Neural-network predictions for materials that may not exist

We ran ML-r²SCAN with HSE06's shift on amorphous Si62Al23Y15 oxynitride with 22% N (remark: a learned potential made the glass; this method failed a lab check) and found that its predicted Tauc band gap is 5.4 eV.
When a bromine-on-selenium substitution in Zn3BeSe4 (I-42m) is calculated with ML-r²SCAN with HSE06 band edges (remark: further charges may be stable), the E(+1/0) - E_VBM is 2.9 eV.